Surrogate-model predictions for possibly hypothetical materials (not simulated directly):

We ran ML-r2SCAN meta-GGA on GaV9GeSi in Pmm2, no. 25 and found that its minimum reflectance of the dip is 54.7 %.

We ran ML-r2SCAN+U+rVV10 on NiCrF2 in R-3m, no. 166 and found that its minimum reflectance of the dip is 27.5 %.

We ran ML-r2SCAN meta-GGA on Ni2Ca in Imma, no. 74 and found that its minimum reflectance of the dip is 48.3 %.

We ran ML-r2SCAN meta-GGA on YNGe2 in P42mc and found that its minimum reflectance of the dip is 39.3 %.

When Zr3CuC4 in C2/m is calculated with ML-r2SCAN meta-GGA, the minimum reflectance of the dip is 39.1 %.

We ran ML-r2SCAN meta-GGA on PtCuY in P-6m2, no. 187 and found that its minimum reflectance of the dip is 45.4 %.

We ran ML-r2SCAN meta-GGA on CsCl-type PdY and found that its minimum reflectance of the dip is 22.8 %.

When CaNi2GeAs in I4mm is calculated with ML-r2SCAN meta-GGA, the minimum reflectance of the dip is 36.0 %.